Task: estimate the ML-r2SCAN, quasi-harmonic to first order result for Ag6 Ba2 Sr1 (space group P6/mmm, hexagonal).
Answer: mean linear thermal expansion coefficient at 300 K from r2SCAN 19 ppm/K

Task: estimate the ML-DFT-r2SCAN result for Pt1 Rh1 Sb1 (space group Pnma, orthorhombic).
Answer: average linear thermal expansion coefficient at 300 K 12 ppm/K